A fitted model's guesses for known or invented materials (not simulated directly).

Q: What does ML-DFT-r2SCAN give for B$_{2}$CdH$_{4}$O$_{6}$ [C2/c, #15]?
A: The lattice contribution to the thermal conductivity at 300 K (directional average, single isotope per element, r2SCAN + BTE) is 3.7 W m⁻¹ K⁻¹.

Q: What does an ML model of a learned potential give for a-Si$_{15.7}$Ta$_{10.3}$Ti$_{3.2}$Y$_{2.9}$O$_{67.9}$?
A: The density ρ is 4.17 g cm⁻³.

Task: estimate the ML-DFT-r2SCAN result for As$_{4}$O$_{18}$ThZr$_{3}$ [P3$_{1}$12, #151].
Answer: ε$_{∞}$ 3.35

Task: estimate the ML-DFT-r2SCAN result for AgCrGeS$_{3}$ [Cmcm, #63].
Answer: predicted band gap E$_{g}$ 0.88 eV

Task: estimate the ML-r2SCAN+rVV10 with HSE06 band edges result for Ta on Sb's site in K3Sb [Fm-3m] (in the growth that favours it most) (remark: further charges may be stable).
Answer: formation energy with the Fermi level at midgap 2.99 eV

Q: What does ML-r2SCAN with HSE06 band edges give for Nb3Ga2 on Si(001), with segregated C (remark: this method failed a lab check)?
A: The Schottky barrier height for electrons is 0.36 eV.

Q: What does ML-DFT-r2SCAN give for a-Sc$_{15.4}$Si$_{11.1}$Ta$_{5}$Al$_{4.3}$O$_{64.2}$ (remark: a learned potential made the glass)?
A: The formation energy per atom (ΔE$_{f}$) is -3.24 eV per atom.

Task: estimate the ML-r2SCAN+rVV10 result for V as a dilute alloying solute in Bi [R$\bar{3}$m, #166].
Answer: enthalpy of dissolution of the solute from its elemental form 1.65 eV